A fitted model's guesses:

We ran ML-DFT-r2SCAN on tetragonal MgV₂Pt₉ (P4/mmm, no. 123) and found that its elastic stiffness C12 is 186 GPa.

When rhombohedral Hf₂Au₆AlSi (R3̄m, no. 166) is calculated with ML-DFT-r2SCAN, the elastic stiffness C12 is 125 GPa.

We ran ML-DFT-r2SCAN on Zr2AuIn (I4/mmm) and found that its elastic stiffness C12 is 102 GPa.

When orthorhombic La₁₀Mg₅ScSn₈Pd₂ (Cmmm, no. 65) is calculated with ML-DFT-r2SCAN, the elastic stiffness C12 is 34 GPa.